Throughout this document, values are a machine-learned model's estimates of what the named functional would produce, not calculations or measurements. Some random noise has been added.

What does ML-predicted HSE06 give for the binding energy (neutral defects, isolated defects minus complex) of a Cu$_{\mathrm{i}}$-Nb$_{\mathrm{Sn}}$ pair in α-tin monoxide? 1.2 eV.
Using ML-predicted r2SCAN, we find that the segregation energy (minimum dopant energy over interface sites minus its energy within the semiconductor) for Ag at an interstitial site at the interface that Si(111) forms with Ru (hcp) (remark: an idealized interface) is -1.86 eV.
The predicted pair binding energy (energy released on pairing) for neutral pair from neutral constituents for Ga on Si's site next to In on Si's site in diamond cubic Si (Fd-3m), using ML-predicted HSE06, is 0.3 eV.
At the ML-predicted r2SCAN level, the relaxed adhesion energy (work per area to split the interface, minimized over which surface keeps the impurity) for the TiN(001)/Mo-terminated Mo3Si(110) interface with N impurities at 1.3e15 cm⁻² (remark: not checked against measurements) is 1.2 J/m2.
System: the boron-bromine pair (B_i–Br_Si) in Si; functional: ML-predicted HSE06; binding energy Eb (neutral defects, energy cost of separating the pair): 3.01 eV.
In the ML-predicted HSE06 description of the complex formed when an extra vanadium atom between lattice sites joins a vacant site bordered by two B in substitutional positions in Ge, the interstitial trapping energy (energy before capture minus energy after, neutral charge states throughout) is 4.5 eV.
